Machine-learning estimates, not calculations

Formula  Functional  Remark  W_sep [J/m2]
Pd2B(110) on Ta3S2(010)  ML-predicted r2SCAN+rVV10  -  0.93
silver subfluoride (01-11) on lead tetrafluoride (001)  ML-predicted r2SCAN+rVV10  this method failed a lab check: work of separation  1.1
gold(100) on Gd2BiO2(101)  ML-predicted r2SCAN+rVV10  -  1.37
titanium disilicide (010) [Cmcm] on SiGe(110)  ML-predicted r2SCAN+rVV10  this method failed a lab check: work of separation  2.47
I4/mmm La2BiO2(103) on Fm-3m CaO(100)  ML-predicted r2SCAN+rVV10  this method failed a lab check: work of separation  0.74
tungsten mononitride (10-10) on dinickel silicide (001)  ML-predicted r2SCAN+rVV10  -  1.85
Cu3Au(111)/Mg-terminated magnesium diboride (0001) stack  ML-predicted r2SCAN+rVV10  this method has passed no lab check, and failed one on pairs that react  2.75
zirconium disilicide (010) on zirconium monogermanide (010)  ML-predicted r2SCAN+rVV10  -  2.94
monoclinic HZO(102) [ferroelectric hafnia (210)] on scandium tantalate (110)  ML-predicted r2SCAN+rVV10  -  1.3
I4/mmm BaO2(001) on R-3m NaInS2(10-14)  ML-predicted r2SCAN+rVV10  -  0.78
Co2MnSn(110) on scandium digermanide (010)  ML-predicted r2SCAN+rVV10  -  2.81
trivanadium silicide (111) on trititanium aluminide (0001)  ML-predicted r2SCAN+rVV10  -  4